Estimated by a model fitted to DFT

β-Si3N4, Na-on-Si substitution with the P_Si substitutional defect as its nearest neighbour by ML-HSE06 → binding energy (positive if they attract) (between neutral defects) 5.08 eV
α-quartz SiO2, Ba on Si's site next to interstitial K by ML-predicted HSE06 (remark: shallow levels aren't counted) → CBM-referenced depth of ε(0/-1) 5.28 eV
m-ZrO2, complex of the Si-on-Zr substitution and the Sb-on-Zr substitution at nearest-neighbour separation by surrogate HSE06 → binding energy of the complex formed via Sb_Zr(+1) + Si_Zr(+1) → Sb_Zr–Si_Zr(+2) 0.2 eV
cubic InP [F-43m], La on the In sublattice with a single Zn atom replacing In as its nearest neighbour by estimated HSE06 → binding energy (positive if they attract) (Fermi level at the valence band's top) 0.08 eV
sphalerite ZnSe, In on Zn's site next to interstitial Co by ML-estimated HSE06 → neutral binding energy 0.19 eV
zinc-blende GaAs [F-43m], nearest-neighbor pair of a copper interstitial and a Si_Ga substitution by estimated HSE06 → binding energy of the complex formed via Si_Ga(+1) + Cu_i(+1) → Si_Ga–Cu_i(+2) -0.24 eV
wurtzite GaN [P63mc], 1NN complex of S substituting for N with the P-on-Ga substitution by surrogate HSE06 → binding energy (positive if they attract) (P_Ga(0) + S_N(+1) → P_Ga–S_N(+1)) 0.91 eV
BAs, +2 state of interstitially diffusing Si, zinc-blende by ML-estimated HSE06 → diffusion barrier 1.61 eV
InGaZnO4 [P2/m], Lu on In's site next to Si on In's site, an ordered alloy by ML-predicted HSE06 → binding energy, neutral complex from neutral partners 0.18 eV
4H-silicon carbide, vanadium interstitial adjacent to C-site Sb by ML-DFT-HSE06 → binding energy of the complex (positive means attraction) for Sb_C^{+1} + vanadium_i^{-1} -> (Sb_C-vanadium_i)^{0} 1 eV
zircon-type ZrSiO4, nearest-neighbour configuration of an empty Si lattice site and Ba on the Zr sublattice by surrogate HSE06 → charge-conserving binding energy for Ba_Zr(-2) + v_Si(-1) → Ba_Zr–v_Si(-3) 0.71 eV
HfZrO4 [Pc], vacant O site and the Ge-on-Hf substitution on neighbouring sites, an ordered alloy by ML-HSE06 → binding energy (attraction positive) for Ge_Hf(0) + v_O(0) → Ge_Hf–v_O(0) 1.64 eV
ZnS [F-43m], Si_Zn-V_Zn pair in the 0 charge state, zinc-blende by ML-r2SCAN → diffusion barrier 2.1 eV
rutile GeO2 [P42/mnm], W on Ge's site next to a vacancy of Ge by surrogate HSE06 → Fermi-level-dependent binding energy at the valence band's top 0.98 eV
hexagonal La2O3, Mn-on-La substitution and substitutional Al on the La site side by side by estimated HSE06 → energy gain upon Al_La(0) + Mn_La(-1) → Al_La–Mn_La(-1) 0.14 eV
2H-WS2 [P63/mmc], N-on-S substitution in the first coordination shell of As at a site normally held by W by ML-predicted HSE06 → neutral-state association energy -0.15 eV